Properties predicted by machine learning for possibly hypothetical materials

monoclinic Sr7CaMn3Ti5O24 (Cm) by ML-r2SCAN+U → CB1–CB2 separation within the CBM spin channel 0.08 eV
rhombohedral Li4Co3ScO8 (R-3m) by ML-r2SCAN+U → net magnetization 0.004 T
monoclinic Ca2PdGa6 (C2/m) by ML-DFT-r2SCAN → reflectance at 650 nm 66.3 %
tetragonal Zr8MgNi (P4/nmm) by ML-DFT-r2SCAN → magnitude of the spin polarisation P at the Fermi energy 1.2 %